Estimates from a network trained on simulations for materials that may not exist

According to ML-r2SCAN+rVV10 with HSE06 band edges, the Pm-3m FeCo(110)/P212121 As2O5(100) interface (remark: this method failed a lab check) has a Schottky barrier Φn of 0.1 eV.

At the ML-HSE06 level, the point defect Pb_i in orthorhombic Ca2BiVO6 (Cmc21, no. 36) (remark: further charges may be stable) shows a (+1/0) thermodynamic transition level above the valence band edge of 2.8 eV.

According to ML-r2SCAN+rVV10 with HSE06 band edges, AgMg(110) on KCl(110) (rock salt structure) has a Schottky barrier Φn of 2.0 eV.

According to ML-r2SCAN, a-Si-Y-Mg-O-N (cation ratio Si:Y:Mg = 50:31:19, N/(N+O) = 0.17) (remark: a learned potential made the glass) has an energy of formation per atom of -2.9 eV atom⁻¹.